Neural-network predictions for known or invented materials

Crystal	Method	Remark	Result
BaO2(001) covered by MgO(100)	ML-r2SCAN+rVV10 with HSE06 band edges	-	valence band offset ΔEv (positive if lower in BaO2) -0.53 eV
BeSe(100) covered by MgAl2O4(110)	ML-r2SCAN+rVV10 with HSE06 band edges	-	valence band offset ΔEv (positive if lower in BeSe) -3.35 eV
AlP(100) covered by MgSb2O6(100)	ML-r2SCAN+rVV10 with HSE06 band edges	-	valence band offset ΔEv (positive if lower in AlP) -2.49 eV
CuInSe2(110) covered by KPrS2(0001)	ML-r2SCAN+rVV10 with HSE06 band edges	4f levels left out	valence band offset ΔEv (positive if lower in CuInSe2) 0.70 eV
BiInO3(110) covered by CsCl(100)	ML-r2SCAN+rVV10 with HSE06 band edges	-	valence band offset ΔEv (positive if lower in BiInO3) -1.32 eV
c-BN(110) covered by Sr3Ti2O7(001)	ML-r2SCAN+rVV10 with HSE06 band edges	-	valence band offset ΔEv (positive if lower in BN) 0.25 eV
Bi2TeO6(010) covered by MgO(100)	ML-r2SCAN+rVV10 with HSE06 band edges	-	valence band offset ΔEv (positive if lower in Bi2TeO6) 0.05 eV
P42/mnm ZnF2(100) on Fd-3m Ge(100)	ML-r2SCAN+rVV10 with HSE06 band edges	-	valence band offset ΔEv (positive if lower in Ge) -5.11 eV